Estimates for ideal, clean interfaces

{"formula": "Pnma Nb2C(201) on Pm-3m YMg(110)", "xc": "surrogate r2SCAN+rVV10", "W_sep [J/m²]": 3.2}
{"formula": "Y(0001)–RhSi(001) (FeSi structure) interface", "xc": "surrogate r2SCAN+rVV10", "remark": "this method has passed no lab check, and failed one on pairs that react", "W_sep [J/m²]": 3.4}
{"formula": "Fm3̄m Al(100) on a F4̄3m CuI(111)B substrate", "xc": "surrogate r2SCAN+rVV10", "remark": "this method failed a lab check: work of separation", "W_sep [J/m²]": 0.6}
{"formula": "Fm-3m ZrN(100) on Pnma HfSi(210)", "xc": "surrogate r2SCAN+rVV10", "W_sep [J/m²]": 1.7}
{"formula": "R3̄m NiBr₂(0001) on a Fm3̄m GeTe(111) substrate", "xc": "surrogate r2SCAN+rVV10", "W_sep [J/m²]": 0.2}
{"formula": "P3̄m1 NiTe₂(0001) on a Pm3̄m BaMoO₃(111) substrate", "xc": "surrogate r2SCAN+rVV10", "W_sep [J/m²]": 1.8}
{"formula": "P6̄m2 NbN(101̄1) on a P2/c YTaO₄(001) substrate", "xc": "surrogate r2SCAN+rVV10", "remark": "this method failed a lab check: work of separation", "W_sep [J/m²]": 2.3}
{"formula": "Pa3̄ PdAs₂(110) on a Fd3̄m ZnGa₂O₄(100) substrate", "xc": "surrogate r2SCAN+rVV10", "remark": "this method failed a lab check: work of separation", "W_sep [J/m²]": 1.2}
{"formula": "Ca(111)–YTaO₄(010) (M′-fergusonite structure) interface", "xc": "surrogate r2SCAN+rVV10", "remark": "this method failed a lab check: a work of adhesion's change between two substrates", "W_sep [J/m²]": 1.2}
{"formula": "Fm3̄m Na₂Te(111) on a R3̄m Ba₃V₂O₈(0001) substrate", "xc": "surrogate r2SCAN+rVV10", "W_sep [J/m²]": 0.6}
{"formula": "Fm-3m Ac(110) on I4/mmm MoSi2(110)", "xc": "surrogate r2SCAN+rVV10", "W_sep [J/m²]": 2.3}
{"formula": "I4/mmm In(001) on Pm-3m Ca3SnO(110)", "xc": "surrogate r2SCAN+rVV10", "remark": "this method failed a lab check: work of separation", "W_sep [J/m²]": 1.1}
{"formula": "I222 Ag2BaSnS4(010) on R-3m MgAl2Se4(0001)", "xc": "surrogate r2SCAN+rVV10", "W_sep [J/m²]": 0.2}
{"formula": "I4/mmm Y₂BiO₂(101) on an I4₁/a CaMoO₄(001) substrate", "xc": "surrogate r2SCAN+rVV10", "remark": "this method failed a lab check: work of separation", "W_sep [J/m²]": 1.1}
{"formula": "Pnma SrNbO3(010) on Pm-3m SrHg(110)", "xc": "surrogate r2SCAN+rVV10", "W_sep [J/m²]": 1.2}
{"formula": "Pm3̄n V₃Sb(100) on a P6/mmm CoSn(202̄1) substrate", "xc": "surrogate r2SCAN+rVV10", "W_sep [J/m²]": 3.1}
{"formula": "Pa3̄ MgSe₂(100) on a Pnnm CaCl₂(010) substrate", "xc": "surrogate r2SCAN+rVV10", "W_sep [J/m²]": 0.4}
{"formula": "F4̄3m ZnTe(110) on an I4̄2d CdSnP₂(101) substrate", "xc": "surrogate r2SCAN+rVV10", "W_sep [J/m²]": 0.6}
{"formula": "Fm3̄m ZrN(100) on a Pm3̄m FeRh(100) substrate", "xc": "surrogate r2SCAN+rVV10", "W_sep [J/m²]": 3.1}
{"formula": "P-3m1 PtS2(0001) on F-43m BP(110)", "xc": "surrogate r2SCAN+rVV10", "W_sep [J/m²]": 0.3}
{"formula": "Pm3̄m LaPd₃(111) on a Fm3̄m CeO₂(111) substrate", "xc": "surrogate r2SCAN+rVV10", "remark": "this method failed a lab check: work of separation", "W_sep [J/m²]": 1.3}
{"formula": "In(101) on Y-ended YB2(11−21) (aluminium diboride structure)", "xc": "surrogate r2SCAN+rVV10", "remark": "this method has passed no lab check, and failed one on pairs that react", "W_sep [J/m²]": 1.8}
{"formula": "Pm3̄m ScPt₃(110) on a P4̄m2 Ga₂AsP(001) [zincblende (100)] substrate", "xc": "surrogate r2SCAN+rVV10", "remark": "this method failed a lab check: work of separation", "W_sep [J/m²]": 2.7}
{"formula": "R-3m PtCoO2(11-20) on P63/mmc Zr(0001)", "xc": "surrogate r2SCAN+rVV10", "W_sep [J/m²]": 4.9}
{"formula": "I4/mmm MoSi₂(001) on a P6₃mc AlN(101̄0) substrate", "xc": "surrogate r2SCAN+rVV10", "remark": "this method failed a lab check: work of separation", "W_sep [J/m²]": 2.7}
{"formula": "R3̄m CdCN₂(011̄2) on a Cmcm CsCuO(010) substrate", "xc": "surrogate r2SCAN+rVV10", "W_sep [J/m²]": 0.4}
{"formula": "R3̄m Ti₈C₅(0001) on a Fm3̄m ZrO₂(111) substrate", "xc": "surrogate r2SCAN+rVV10", "remark": "this method failed a lab check: work of separation", "W_sep [J/m²]": 3.8}
{"formula": "Pm3̄m K₃OI(100) on a Fm3̄m RbBr(100) substrate", "xc": "surrogate r2SCAN+rVV10", "W_sep [J/m²]": 0.3}
{"formula": "Sr(111)–Li₃PO₄(110) (lithiophosphate structure) interface", "xc": "surrogate r2SCAN+rVV10", "remark": "this method failed a lab check: a work of adhesion's change between two substrates", "W_sep [J/m²]": 0.4}
{"formula": "I4/mmm RbAgO(110) on P-421m BaS3(100)", "xc": "surrogate r2SCAN+rVV10", "W_sep [J/m²]": 0.4}
{"formula": "Pm3̄n V₃Sn(100) on a Fm3̄m TiN(100) substrate", "xc": "surrogate r2SCAN+rVV10", "W_sep [J/m²]": 2.8}
{"formula": "R-3m B6P(10-11) on I-42d CuGaSe2(101)", "xc": "surrogate r2SCAN+rVV10", "W_sep [J/m²]": 1.3}